# ML estimates for possibly hypothetical materials (not calculations)

At the ML-r2SCAN+rVV10 shifted to the HSE06 gap level, In2AuAgS4 (space group P-1) shows a refractive index at 589 nm of 2.84.
At the ML-r2SCAN+rVV10 shifted to the HSE06 gap level, Ag2SnGeBr6 (space group R3) shows a refractive index at 589 nm of 2.41.
According to ML-r2SCAN shifted to the HSE06 gap, MnCo2S4 (space group Fd-3m) has a refractive index at 589 nm of 4.10.
According to ML-r2SCAN+U shifted to the HSE06 gap, Ti3FeBi5S15 (space group Cm) has a refractive index at 589 nm of 4.02.
At the ML-r2SCAN+rVV10 shifted to the HSE06 gap level, Be4ZnSe5 (space group P4/nmm) shows a refractive index at 589 nm of 2.50.
At the ML-r2SCAN+rVV10 shifted to the HSE06 gap level, Ir2SnS5 (space group P2/m) shows a refractive index at 589 nm of 3.68.
At the ML-r2SCAN shifted to the HSE06 gap level, KFeMgF6 (space group P312) shows a refractive index at 589 nm of 1.41.
According to ML-r2SCAN shifted to the HSE06 gap, CdHo2S4 (space group Pmc2_1) has a refractive index at 589 nm of 2.54.
At the ML-r2SCAN+rVV10 shifted to the HSE06 gap level, ScB18H10Br9O8 (space group P2_1) shows a refractive index at 589 nm of 1.80.
According to ML-r2SCAN+U shifted to the HSE06 gap, GaCo2Li3O6 (space group C2/m) has a refractive index at 589 nm of 2.12.
At the ML-r2SCAN+rVV10 shifted to the HSE06 gap level, AlCdBaF7 (space group P2/c) shows a refractive index at 589 nm of 1.51.
At the ML model of an independent-particle absorption spectrum (r2SCAN+rVV10, shifted to HSE06's gap) level, BaLi2S2 (space group I4/mmm) shows a refractive index at 589 nm of 2.22.
At the ML-r2SCAN shifted to the HSE06 gap level, SnSrRb2O4 (space group I-4) shows a refractive index at 589 nm of 1.72.
According to ML-r2SCAN shifted to the HSE06 gap, Sc5TlS8 (space group Cm) has a refractive index at 589 nm of 2.81.
According to ML-r2SCAN shifted to the HSE06 gap, InNiIO6 (space group P4_2nm) has a refractive index at 589 nm of 2.11.
According to ML-r2SCAN shifted to the HSE06 gap, PtCuSbS3 (space group P2_12_12_1) has a refractive index at 589 nm of 4.60.
According to ML-r2SCAN+rVV10 shifted to the HSE06 gap, As16H18Cu4Cl4N6 (space group P-1) has a refractive index at 589 nm of 2.61.
At the ML-r2SCAN shifted to the HSE06 gap level, ZnSr2F6 (space group P4_2/ncm) shows a refractive index at 589 nm of 1.46.
According to ML-r2SCAN+rVV10 shifted to the HSE06 gap, C6H7IO2S (space group P-1) has a refractive index at 589 nm of 1.90.
At the ML-r2SCAN+rVV10 shifted to the HSE06 gap level, ZrCa2S4 (space group Pbam) shows a refractive index at 589 nm of 2.65.
At the ML-r2SCAN+U+rVV10 shifted to the HSE06 gap level, PtCuCaO4 (space group Imma) shows a refractive index at 589 nm of 2.30.
According to ML-r2SCAN shifted to the HSE06 gap with spin–orbit coupling, IrRaNaH6 (space group P2) has a refractive index at 589 nm of 1.97.
At the ML-r2SCAN+rVV10 shifted to the HSE06 gap level, Ag2Ga5Al5Se16 (space group P-42m) shows a refractive index at 589 nm of 2.68.
At the ML-r2SCAN shifted to the HSE06 gap level, HgCuTaSbO6 (space group P4_3) shows a refractive index at 589 nm of 2.52.